This document contains no calculations or measurements, only machine-learned estimates of what each named method would give. Some random noise has been added.

Modelling Re_{Si}–Sb_{Si} in Si-I with surrogate HSE, one finds that the binding energy (positive if they attract) (between neutral defects) is 1.35 eV.
Property: minimum segregation energy (interface minus semiconductor interior, at the most favourable site); system: an interstitial Pt atom at the Ir (fcc)/Si(111) interface (remark: an idealized interface); surrogate r²SCAN value: -2.9 eV.
Surrogate HSE puts the interstitial detachment energy (cost of moving the added interstitial far from the cluster, all species neutral) for the BeV complex in diamond-cubic Ge (Fd-3m) with interstitial F attached at about 2.56 eV.
Surrogate r2SCAN+rVV10 | a film of Sr(111) on N-terminated Ta₂N(1̄21̄1) with 11.8 S atoms per square nanometre at the interface (remark: this method has passed no lab check, and failed one on pairs that react) | work of adhesion (energy per area to part the interface into relaxed surfaces, leaving the impurity where the energy is lower) | 1.0 J/m²
